compound, space group, theory, Δn at 589 nm
PaLa3K3S8, "R-3m, #166", ML-r2SCAN+rVV10 shifted to the HSE06 gap, 0.243
C3SeO6, P21/c, ML-r2SCAN shifted to the HSE06 gap, 0.29